- WC-type rhenium monocarbide, (0001) surface: ML-DFT (r2SCAN) tensile surface stress τ averaged over in-plane directions 2.1 N/m
- AgIr2Sc2 (I4/mmm), (101) surface: ML-DFT (r2SCAN) tensile surface stress τ averaged over in-plane directions 1.6 N/m
- GaAlPAs (R3m), (11-23) surface: ML-r²SCAN+rVV10 tensile surface stress τ averaged over in-plane directions 0.7 N/m
- Y2Sc5Al19Ir2 (R3m), (11-20) surface: ML-DFT (r2SCAN) tensile surface stress τ averaged over in-plane directions 1.6 N/m
- V2CuHg2O8 (C2/c), (10-1) surface: ML-r²SCAN+U tensile surface stress τ averaged over in-plane directions 0.5 N/m
- Mg2Pd3Si (R-3m), (0001) surface: ML-DFT (r2SCAN) tensile surface stress τ averaged over in-plane directions 1.2 N/m
- Cs2La3Sc3Sb8N4 (Cmcm), (130) surface: ML-DFT (r2SCAN) tensile surface stress τ averaged over in-plane directions 0.5 N/m
- Y2P3N2 (Cmmm), (110) surface: ML-DFT (r2SCAN) tensile surface stress τ averaged over in-plane directions 0.3 N/m